# ML estimates for possibly hypothetical materials

With ML-r²SCAN, we obtain for Nb in Al at 650 K a GB segregation free energy of -0.4 eV.

With ML-r²SCAN, we obtain for amorphous Si23.4Y8.3Mg7.9O46.4N13.9 (remark: a learned potential made the glass) a formation energy of -2.6 eV per atom.

With an ML model of a learned potential, we obtain for amorphous Si24Ga19Te57 a density of 4.5 g/cm^3.

Calculations on CoAl2VO6 in C2/c with ML-r2SCAN+U yield a mh of 13 m0.